Values estimated by a neural network for possibly hypothetical materials.

ML-r2SCAN+rVV10 gives a film of α-Th(100) on orthorhombic antiperovskite Ca3AsN(100) (remark: this method failed a lab check) an ideal work of separation (W_sep) of 1.2 J/m^2.
ML-r2SCAN+rVV10 predicts that a film of cubic CdTe(110) on monoclinic In2Ge2O7(010) (remark: this method failed a lab check) has an ideal work of separation (W_sep) of 0.7 J/m^2.
ML-r2SCAN+rVV10 gives a film of tetragonal Zr3Te(110) on tetragonal TeO2(110) (remark: this method failed a lab check) an ideal work of separation (W_sep) of 5.3 J/m^2.
ML-r2SCAN+rVV10 gives a film of cubic AlSb(110) on trigonal Si3N4(10-10) (remark: this method failed a lab check) an ideal work of separation (W_sep) of 1.8 J/m^2.
ML-r2SCAN+rVV10 gives a film of α-Co2Si(001) on HfMoO4(001) [P2_1] [ferroelectric hafnia (100)] (remark: this method failed a lab check) an ideal work of separation (W_sep) of 2.0 J/m^2.
ML-r2SCAN+rVV10 gives a film of trigonal HfS2(0001) on tetragonal CdZnTe2(100) [zincblende (110)] (remark: this method failed a lab check) an ideal work of separation (W_sep) of 0.2 J/m^2.
ML-r2SCAN+rVV10 predicts that a film of trigonal Ti3O(10-11) on rhombohedral InGaZnO4(11-20) (remark: this method failed a lab check) has an ideal work of separation (W_sep) of 3.8 J/m^2.
ML-r2SCAN+rVV10 predicts that a film of tetragonal YSi2(001) on cubic Si(100) (remark: this method failed a lab check) has an ideal work of separation (W_sep) of 2.1 J/m^2.
ML-r2SCAN+rVV10 predicts that a film of full-Heusler Co2FeAl(110) on D03 LaMg3(110) (remark: this method failed a lab check) has an ideal work of separation (W_sep) of 2.8 J/m^2.
ML-r2SCAN+rVV10 gives a film of cubic SiGe(110) on tetragonal Ba2SnO4(001) (remark: this method failed a lab check) an ideal work of separation (W_sep) of 0.8 J/m^2.
ML-r2SCAN+rVV10 predicts that a film of tetragonal AlInAs2(001) [zincblende (100)] on orthorhombic PtSi(011) (remark: this method failed a lab check) has an ideal work of separation (W_sep) of 1.5 J/m^2.
ML-r2SCAN+rVV10 gives Fm-3m KF(100) on I-4 BPO4(100) (remark: this method failed a lab check) an ideal work of separation (W_sep) of 0.1 J/m^2.